Approximate values from a learned model:

## In3ZnBa in I4mm
ML-r²SCAN results
reflectance (633 nm): 58.6 %

## GaPt3Y2Ge4 in P-4m2
ML-r²SCAN results
reflectance (633 nm): 50.6 %

## Au3Ca4C5 in C2/m
ML-r²SCAN results
reflectance (633 nm): 36.7 %

## SrPd12Tl3 in P4/mmm
ML-r²SCAN results
reflectance (633 nm): 60.7 %

## Y4AlGa6GePt8 in P-4m2
ML-r²SCAN results
reflectance (633 nm): 58.3 %

## Ba3S2Ge4 in C2/m
ML-r²SCAN results
reflectance (633 nm): 32.3 %

## Ta2Sr3O7 in I4/mmm
ML-r²SCAN results
reflectance (633 nm): 54.9 %

## PdGaY in Imma
ML-r²SCAN results
reflectance (633 nm): 57.6 %

## AuAgRhBa6 in P-31c
ML-r²SCAN results
reflectance (633 nm): 54.5 %

## Co3ScGe2 in C2/m
ML-r²SCAN results
reflectance (633 nm): 53.8 %

## Pd4WMn5 in P4/mmm
ML-r²SCAN results
reflectance (633 nm): 58.9 %

## Sn4Zn3AgLa2 in P-4m2
ML-r²SCAN results
reflectance (633 nm): 59.1 %

## BiGd4Se3 in I4/mmm
ML-r2SCAN+rVV10 results
reflectance (633 nm): 24.8 %

## Pd2Ni2Y2HfP4 in Pm
ML-r²SCAN results
reflectance (633 nm): 45.9 %

## RuCoLa2 in Fm-3m
ML-r²SCAN results
reflectance (633 nm): 58.5 %

## AgRuSc2 in Fm-3m
ML-r²SCAN results
reflectance (633 nm): 52.4 %

## Pd3Sb in Pmmn
ML-r²SCAN results
reflectance (633 nm): 57.0 %

## GaZn3Pd4Ca2 in P-4m2
ML-r²SCAN results
reflectance (633 nm): 73.3 %

## Co5Ga11Al2Nb3 in I4mm
ML-r²SCAN results
reflectance (633 nm): 52.2 %

## RhBa3As3 in P63/mmc
ML-r²SCAN results
reflectance (633 nm): 31.9 %

## Ga6MgB in P4/mmm
ML-r²SCAN results
reflectance (633 nm): 82.5 %

## Ta3Cd3In6SnAs12Pb3 in Pbam
ML-r2SCAN+rVV10 results
reflectance (633 nm): 48.2 %

## Sn9Y2Mg in P4/mmm
ML-r²SCAN results
reflectance (633 nm): 79.3 %

## YBaAu4Zn2 in P4/mmm
ML-r²SCAN results
reflectance (633 nm): 71.2 %